# A fitted model's guesses

We ran ML-r²SCAN+rVV10 on BaZrO₃(100)/HgI₂(001) (remark: this method failed a lab check) and found that its work of separation per unit area is 0.33 J m⁻². We ran ML-r²SCAN+rVV10 on Bi₂OS₂(001)/Bi₂MoO₆(110) (remark: this method failed a lab check) and found that its work of separation per unit area is 0.46 J m⁻². When HfS₂(0001)/monoclinic Ga₂O₃(100) is calculated with ML-r²SCAN+rVV10 (remark: this method failed a lab check), the work of separation per unit area is 0.34 J m⁻². When AlB2-type YSi₂(101̄0)/VN(100) is calculated with ML-r²SCAN+rVV10 (remark: this method failed a lab check), the work of separation per unit area is 1.37 J m⁻². We ran ML-r²SCAN+rVV10 on C2/m CuAl(001) on Pnma NdScO3(101) (remark: this method failed a lab check) and found that its work of separation per unit area is 1.88 J m⁻². We ran ML-r²SCAN+rVV10 on CuInSe₂(101)/KNdS₂(101̄4) (remark: this method failed a lab check) and found that its work of separation per unit area is 0.49 J m⁻². We ran ML-r²SCAN+rVV10 on CuInTe₂(103)/SnSe(100) (Pnma) (remark: this method failed a lab check) and found that its work of separation per unit area is 0.33 J m⁻². When Nb₅Se₄(110)/CaF₂(110) is calculated with ML-r²SCAN+rVV10 (remark: this method failed a lab check), the work of separation per unit area is 0.52 J m⁻².